Neural-network predictions for real and hypothetical materials (not calculations):

When cubic ZnS(100) covered by Cr3C(001) is calculated with ML-r2SCAN+rVV10 with HSE06 band edges (remark: this method failed a lab check), the Schottky barrier Φn is 1.58 eV.
When P4/mmm CuAu(001) on F-43m AlP(110) is calculated with ML-r2SCAN+rVV10 with HSE06 band edges (remark: this method failed a lab check), the Schottky barrier Φn is 0.83 eV.
When P6/mmm YSi2(10-11) on F-43m CuI(100), fit 4 is calculated with ML-r2SCAN+rVV10 with HSE06 band edges (remark: this method failed a lab check), the Schottky barrier Φn is 1.81 eV.
We ran ML-r2SCAN+rVV10 with HSE06 band edges on KNbO3(100) covered by Cu(100) (remark: this method failed a lab check) and found that its Schottky barrier Φn is 0.06 eV.
When I4/mmm Hf3Te2(001) on P4mm BaTiO3(100) is calculated with ML-r2SCAN+rVV10 with HSE06 band edges (remark: this method failed a lab check), the Schottky barrier Φn is 0.92 eV.
When ScNbO4(110) covered by Na(110) is calculated with ML-r2SCAN+rVV10 with HSE06 band edges (remark: this method failed a lab check), the Schottky barrier Φn is 0.49 eV.
When SrTiO3(110) covered by MoB2(10-14) is calculated with ML-r2SCAN+rVV10 with HSE06 band edges (remark: this method failed a lab check), the Schottky barrier Φn is 0.12 eV.
When P4/mmm CoPt(100) on Fm-3m MgSe(100) is calculated with ML-r2SCAN+rVV10 with HSE06 band edges (remark: this method failed a lab check), the Schottky barrier Φn is 0.70 eV.
We ran ML-r2SCAN+rVV10 with HSE06 band edges on Fm-3m HfN(100) on P-3m1 Ge2Sb2Te5(0001) (remark: this method failed a lab check) and found that its Schottky barrier Φn is -0.19 eV.
When R-3m PdCoO2(0001) on Pnma LaYO3(100) is calculated with ML-r2SCAN+rVV10 with HSE06 band edges (remark: this method failed a lab check), the Schottky barrier Φn is 3.37 eV.
We ran ML-r2SCAN+rVV10 with HSE06 band edges on ZnF2(100) covered by Pd4Se(001) (remark: this method failed a lab check) and found that its Schottky barrier Φn is 1.65 eV.
We ran ML-r2SCAN+rVV10 with HSE06 band edges on La2Zr2O7(110) covered by hexagonal Co(10-10) (remark: this method failed a lab check) and found that its Schottky barrier Φn is 1.98 eV.
When P63/mmc V2AlC(0001) on P-3m1 CaO2H2(0001), fit 2 is calculated with ML-r2SCAN+rVV10 with HSE06 band edges (remark: this method failed a lab check), the Schottky barrier Φn is 1.63 eV.
When CrN(100) covered by PtSb(10-11) is calculated with ML-r2SCAN+rVV10 with HSE06 band edges (remark: this method failed a lab check), the Schottky barrier Φn is 0.58 eV.
When Li3Sb(100) covered by NbIr(110) is calculated with ML-r2SCAN+rVV10 with HSE06 band edges (remark: this method failed a lab check), the Schottky barrier Φn is 0.52 eV.
When SiO2(101) [P4_12_12] covered by Mo2C(101) is calculated with ML-r2SCAN+rVV10 with HSE06 band edges (remark: this method failed a lab check), the Schottky barrier Φn is 2.93 eV.
We ran ML-r2SCAN+rVV10 with HSE06 band edges on cubic GaN(110) covered by NiSi(001) (remark: this method failed a lab check) and found that its Schottky barrier Φn is 0.77 eV.
We ran ML-r2SCAN+rVV10 with HSE06 band edges on Fd-3m LaMg2(100) on I-42d AgInTe2(001) (remark: this method failed a lab check) and found that its Schottky barrier Φn is 0.09 eV.
When Sc2S3(001) covered by PrH2(111) is calculated with ML-r2SCAN+rVV10 with HSE06 band edges (remark: this method failed a lab check; 4f levels left out), the Schottky barrier Φn is 0.07 eV.
We ran ML-r2SCAN+rVV10 with HSE06 band edges on P63/mmc Co(0001) on F-43m BAs(110) (remark: this method failed a lab check) and found that its Schottky barrier Φn is 1.23 eV.
When HfPdSn(100) covered by V3Sn(100) is calculated with ML-r2SCAN+rVV10 with HSE06 band edges (remark: this method failed a lab check), the Schottky barrier Φn is 0.25 eV.
We ran ML-r2SCAN+rVV10 with HSE06 band edges on Ca3AsN(100) covered by hexagonal La(0001) (remark: this method failed a lab check) and found that its Schottky barrier Φn is 0.62 eV.
When Pnnm CuSe2(010) on P63/mmc BN(0001), fit 2 is calculated with ML-r2SCAN+rVV10 with HSE06 band edges (remark: this method failed a lab check), the Schottky barrier Φn is 3.81 eV.
We ran ML-r2SCAN+rVV10 with HSE06 band edges on AlGaN2(100) [wurtzite (11-20)] covered by TbHg(100), lattice match 3 (remark: this method failed a lab check; 4f levels left out) and found that its Schottky barrier Φn is 1.97 eV.
When Pmmn TaNi3(001) on Pbca HfO2(011) is calculated with ML-r2SCAN+rVV10 with HSE06 band edges (remark: this method failed a lab check), the Schottky barrier Φn is 2.14 eV.
We ran ML-r2SCAN+rVV10 with HSE06 band edges on Ag3PS4(010) covered by Ti2AlC(0001) (remark: this method failed a lab check) and found that its Schottky barrier Φn is 1.34 eV.
When CaF2(111) covered by Yb(111) is calculated with ML-r2SCAN+rVV10 with HSE06 band edges (remark: this method failed a lab check), the Schottky barrier Φn is 1.41 eV.
When P21/m Ir4Si5(100) on Pca21 ZrO2(110) is calculated with ML-r2SCAN+rVV10 with HSE06 band edges (remark: this method failed a lab check), the Schottky barrier Φn is 1.37 eV.
We ran ML-r2SCAN+rVV10 with HSE06 band edges on BAs(110) covered by NbPd3(101) (remark: this method failed a lab check) and found that its Schottky barrier Φn is 1.31 eV.
When ZrSiO4(110) covered by VN(100) is calculated with ML-r2SCAN+rVV10 with HSE06 band edges (remark: this method failed a lab check), the Schottky barrier Φn is 1.54 eV.
When Fm-3m Co2FeAl(110) on Fm-3m BaO(100) is calculated with ML-r2SCAN+rVV10 with HSE06 band edges (remark: this method failed a lab check), the Schottky barrier Φn is 1.04 eV.
We ran ML-r2SCAN+rVV10 with HSE06 band edges on CdF2(111) covered by PtIn2(111) (remark: this method failed a lab check) and found that its Schottky barrier Φn is 0.23 eV.